* tetragonal YB4(100) contact to tetragonal Ca4Sb2O(001): ML-r²SCAN+rVV10 with HSE06 band edges (remark: this method failed a lab check) electron barrier 0.8 eV
* Pnma MoGe2(101) on Imma Zn2SnO4(100) [spinel (110)]: ML-r²SCAN+rVV10 with HSE06 band edges (remark: this method failed a lab check) electron barrier 0.0 eV